| Compound | Space group | Case | Method | Remark | Result |
|---|---|---|---|---|---|
| Cs7RbNa2Ag5SbAs4 | No. 5 | - | ML-HSE | - | estimated band gap 1.55 eV |
| β-Ga2O3/β-(Al0.75Ga0.25)2O3 on β-Al0.75In0.5Ga0.75O3(010) | - | - | an ML model of a dielectric-dependent hybrid with spin–orbit coupling | this method failed a lab check | VBM of β-Ga2O3 relative to β-Al1.5Ga0.5O3 0.17 eV |
| calcium chromate (CaCrO4) | No. 14 | temperature: 300 K | ML-r²SCAN | - | lattice contribution to thermal conductivity in the isotopically pure limit 1.48 W/m-K |
| Sc3IrO | No. 63 | - | ML-r2SCAN, quasi-harmonic to first order | - | r²SCAN orientation-averaged coefficient of linear thermal expansion at 300 K 11.2 10⁻⁶/K |